SrLaAg<sub>8</sub>B<sub>2</sub> [No. 191] was studied in ML-r²SCAN, where its shear modulus equals 27.4 GPa.